{"compound": "melt-quenched amorphous Ge31P47Se22 (at.%)", "method": "ML-r2SCAN+rVV10", "remark": "a learned potential made the glass", "density [g/cm3]": 3.86}
{"compound": "melt-quenched amorphous (ZnO)0.75(In2O3)0.136(SnO2)0.114", "method": "ML-r2SCAN+rVV10", "remark": "a learned potential made the glass", "density [g/cm3]": 6.13}
{"compound": "melt-quenched amorphous (GeO2)0.94(SnO2)0.06", "method": "ML-r2SCAN+rVV10", "remark": "a learned potential made the glass", "density [g/cm3]": 3.74}
{"compound": "melt-quenched amorphous (SrO)0.63(TiO2)0.37", "method": "ML-r2SCAN+rVV10", "remark": "a learned potential made the glass", "density [g/cm3]": 4.21}